Estimates for ideal, clean interfaces

crystal; method; remark; result
cubic GaP(110)/orthorhombic Sb2Se3(101) interface; surrogate r2SCAN+rVV10; -; work of separation per unit area 0.6 J/m²
fluorite-type PtIn2(110)/tetragonal Mn2Au(103) interface; surrogate r2SCAN+rVV10; -; work of separation per unit area 2.3 J/m²
C2/c SnNb2O6(100) on Fdd2 PtF4(100); surrogate r2SCAN+rVV10; -; work of separation per unit area 1.5 J/m²
B1 NaI(110)/rhombohedral AgScO2(01-12) interface; surrogate r2SCAN+rVV10; -; work of separation per unit area 0.4 J/m²
C15 MgCu2(100)/cubic TiW(110) [bcc (110)] interface; surrogate r2SCAN+rVV10; -; work of separation per unit area 3.3 J/m²
cubic Laves phase ZrW2(110)/A15 Nb3Te(110) interface; surrogate r2SCAN+rVV10; -; work of separation per unit area 7 J/m²
P21212 Pd7Se4(010) on Pnma NiGe(001); surrogate r2SCAN+rVV10; -; work of separation per unit area 2.5 J/m²
P-3m1 TiSe2(0001) on P63/mmc Ti2AlN(0001); surrogate r2SCAN+rVV10; -; work of separation per unit area 2.7 J/m²
tetragonal Ba2ZrO4(001)/rhombohedral KSmS2(10-14) interface; surrogate r2SCAN+rVV10; -; work of separation per unit area 1 J/m²
hexagonal HfB2(0001)/trigonal MgI2(0001) interface; surrogate r2SCAN+rVV10; this method failed a lab check: work of separation; work of separation per unit area 0.5 J/m²
Ir(001) on MgTiO3(0001) (ilmenite structure); surrogate r2SCAN+rVV10; this method failed a lab check: a work of adhesion's change between two substrates; interface separation energy 1 J/m²
hexagonal Nb4AlC3(0001)/L10 MnPt(101) interface; surrogate r2SCAN+rVV10; -; work of separation per unit area 4.2 J/m²
Pbcn Mo2C(101) on P63/mmc Lu(0001); surrogate r2SCAN+rVV10; -; work of separation per unit area 4.3 J/m²
Ce(111) on HfGeO4(001) (scheelite structure); surrogate r2SCAN+rVV10; this method failed a lab check: a work of adhesion's change between two substrates; interface separation energy 2.8 J/m²
NaCl-type ErAs(100)/tetragonal Sn(101) interface; surrogate r2SCAN+rVV10; -; work of separation per unit area 0.9 J/m²
P-3m1 Ba5Ta4O15(0001) on Pnnm FeAs2(001); surrogate r2SCAN+rVV10; -; work of separation per unit area 1 J/m²
Zn(0001) in contact with fluorite-structured CdF2(110); surrogate r2SCAN+rVV10; this method failed a lab check: a work of adhesion's change between two substrates; interface separation energy 0.9 J/m²
C40 TaGe2(0001)/orthorhombic NbB(001) interface; surrogate r2SCAN+rVV10; -; work of separation per unit area 3.9 J/m²
P6/mmm YB2(11-20) on C2/m TaAs2(20-1); surrogate r2SCAN+rVV10; -; work of separation per unit area 2.3 J/m²
Fm-3m CoSi2(111) on I-42d ZnCN2(110); surrogate r2SCAN+rVV10; this method failed a lab check: work of separation; work of separation per unit area 0.8 J/m²
face-centered cubic Ag(100)/bcc Cr(100) interface; surrogate r2SCAN+rVV10; -; work of separation per unit area 3.1 J/m²
rhombohedral GeTe(11-20)/tetragonal Cu2ZnGeSe4(101) interface; surrogate r2SCAN+rVV10; -; work of separation per unit area 0.6 J/m²
P63/mmc NiSb(10-11) on Fm-3m ScS(100); surrogate r2SCAN+rVV10; -; work of separation per unit area 1.8 J/m²
NaCl-type ErAs(100)/tetragonal WB(001) interface; surrogate r2SCAN+rVV10; -; work of separation per unit area 2 J/m²